Surrogate-model predictions for possibly hypothetical materials

According to ML-r2SCAN+rVV10, Hf4Th5CdSb6As4 (space group C2/m) has an E_f of -1.0 eV per atom.